Wherever a method is named below, the value is a machine-learned estimate of what it would give, not a calculation or measurement. Some random noise has been added.

With exchange and correlation described by ML-predicted HSE06, the binding energy of the added interstitial for interstitial Ta trapped by the SnV cluster in Ge (remark: all defects neutral) is about 2.8 eV.
The ML-predicted HSE06 value of the overall cluster binding energy (all species neutral, positive when more stable than the fully separated parts) for the Mg3BeV cluster in silicon is 5.7 eV.
ML-predicted HSE06 | the dopant-decorated vacancy AlBeV in silicon | total binding energy (fully separated minus clustered, neutral charge states throughout) | 3.0 eV
The interstitial-to-cluster binding energy that ML-predicted HSE06 assigns to a single W interstitial added to a cluster of two Zn substituted next to a vacancy in germanium (remark: all defects neutral) is 2.5 eV.
Next is interstitial Al with the Ag interstitial as its nearest neighbour in Ge, where ML-predicted HSE06 puts the pair binding strength (energy by which the neutral pair lies below its separate neutral constituents) at about 0.6 eV.
Applied to a dopant-vacancy complex of composition CGa2V in silicon (remark: all defects neutral), ML-predicted HSE06 gives the total vacancy-dopant binding energy as 3.1 eV.
For one Ru atom in an interstitial position held at the vacancy-centred Sn4V cluster in germanium (remark: all defects neutral), the incremental interstitial binding energy at the ML-predicted HSE06 level of theory is 1.7 eV.
For the pair binding energy (neutral charge states, negative if unbound) of a single Li atom replacing Si and Mg substituting for Si in adjacent positions in the SiGe (F-43m) lattice, ML-predicted HSE06 yields 1.30 eV.
Note on the H_Ge substitutional defect immediately neighbouring Al on the Si sublattice in SiGe (F-43m): binding energy (neutral pair relative to its separate neutral parts, positive if bound) with ML-predicted HSE06 is about 1.48 eV.
This section concerns a dopant-vacancy complex of composition InGeV in Si, whose total complex binding energy (summed formation energies of the neutral constituents minus that of the neutral cluster) in ML-predicted HSE06 is 2.7 eV.
The table lists the ML-predicted HSE06 binding energy (energy released when two neutral defects form a neutral pair) for one Nb atom in place of a host Si atom next to Se on the Ge sublattice in SiGe as 1.87 eV.
ML-predicted HSE06 | a defect pair in germanium with Ti at a site normally held by Ge next to substitutional W on the Ge site | neutral-pair binding energy | 0.7 eV
With ML-predicted HSE06, the total binding energy for a single NSb2V defect in germanium (remark: all defects neutral) is about 4.87 eV.
We consider substitutional Ni on the Si site in the first coordination shell of a single Mg atom replacing Ge in SiGe (F-43m), for which the ML-predicted HSE06 pair binding energy (energy of the isolated neutral defects minus that of the neutral pair) is about 1.3 eV.
When the nearest-neighbour pair of N substituting for Ge and one Co atom in place of a host Si atom in SiGe (F-43m) is treated with ML-predicted HSE06, the binding energy (energy released when two neutral defects form a neutral pair) is about 2.4 eV.
